Machine-learning estimates, not calculations

1. monoclinic hafnium oxide, Fe interstitial defect adjacent to a substitutional Zr impurity at the Hf site: ML-predicted HSE06 hybrid DFT complex binding energy (positive = bound) for neutral defects 0.08 eV